Machine-learning estimates for real and hypothetical materials (not simulated directly)

[ML-r²SCAN] As3Cu2LaZr [P6_3mc]: volumetric mass density = 6.85 g/cm^3